Estimates, from a fitted model

In addition, the ML-estimated band gap of S0.95Se0.05 is 2.3 eV. In addition, the ML-estimated band gap of TmLi3Te3 is 1.9 eV. In addition, the ML-estimated band gap of In0.16Ga0.84N is 2.6 eV. In addition, the ML-estimated band gap of LaSe0.15S1.85 is 1.6 eV.